However they are worded, all statements below give machine-learned estimates of the named method's results, not calculations or measurements. Some random noise has been added.

ML-predicted HSE06 | Sr on Ge's site next to interstitial C in diamond-cubic Ge (Fd-3m) | E_b for neutral defects (positive means attraction) | 2.06 eV
With the ML-predicted HSE06 functional, the binding energy of the added interstitial for a vacancy decorated with one Ge on adjacent substitutional sites in diamond cubic Si (No. 227) with Pt at an interstitial site attached (remark: all defects neutral) works out to about 5.2 eV.
In this work, the cumulative binding energy for the vacancy-centred S3PV cluster in Ge (remark: all defects neutral) at the ML-predicted HSE06 level is about 8.22 eV.
For an extra Al atom between lattice sites attached to a complex of one vacancy and two N on adjoining lattice sites in α-Ge (remark: all defects neutral), the ML-predicted HSE06 interstitial trapping energy is 4.6 eV.
Applied to a vacancy decorated with four Be on adjacent substitutional sites in Si after capturing the Zn_i defect, ML-predicted HSE06 gives the neutral-interstitial binding energy as about 2.7 eV.
With ML-predicted HSE06, the binding energy (positive if they attract) (between neutral defects) for the (Be(Ge)–Wᵢ) defect complex in zinc-blende SiGe (long-range-ordered alloy) is about 1.9 eV.
Q: What is the ML-predicted HSE06 interstitial detachment energy (cost of moving the added interstitial far from the cluster, all species neutral) for the defect in diamond cubic Si made by adding the Fe_i defect to the vacancy-dopant cluster C3V? A: 2.6 eV.
